{"compound": "CaCu₂SnGeTe₄", "space_group": "#160", "method": "ML-r2SCAN+rVV10", "electron effective mass m* [m_e]": 0.26}
{"compound": "Cu7GaCr6O14", "space_group": "R-3", "method": "ML-r2SCAN+U", "electron effective mass m* [m_e]": 1.4}
{"compound": "Sr₃CaH₄Br₄", "space_group": "#99", "method": "ML-r2SCAN+rVV10", "electron effective mass m* [m_e]": 0.6}
{"compound": "LaNb₄Co₅Ag₃Sb₇", "space_group": "#1", "method": "ML-DFT (r2SCAN)", "electron effective mass m* [m_e]": 1.7}
{"compound": "Sr3TiN24", "space_group": "P21/m", "method": "ML-r2SCAN+rVV10", "electron effective mass m* [m_e]": 9}
{"compound": "AcEu₄H₄I₂Br₃Cl₂", "space_group": "#99", "method": "ML-DFT (r2SCAN)", "electron effective mass m* [m_e]": 0.7}
{"compound": "MnO(HAsO₄)·2H₂O", "space_group": "#14", "method": "ML-r2SCAN+U+rVV10", "electron effective mass m* [m_e]": 5}
{"compound": "C₃₅H₂₄N₂O₁₄Sb₂", "space_group": "#2", "method": "ML-r2SCAN+rVV10", "electron effective mass m* [m_e]": 8}
{"compound": "ZnGa₂S₂Se₂", "space_group": "#2", "method": "ML-r2SCAN+rVV10", "electron effective mass m* [m_e]": 0.22}
{"compound": "H32C20BrN7O12", "space_group": "P21", "method": "ML-r2SCAN+rVV10", "electron effective mass m* [m_e]": 18}
{"compound": "SbAs3Se6", "space_group": "Cmme", "method": "ML-DFT (r2SCAN)", "electron effective mass m* [m_e]": 0.24}
{"compound": "SrHg₃F₈", "space_group": "#176", "method": "ML-DFT (r2SCAN)", "electron effective mass m* [m_e]": 0.5}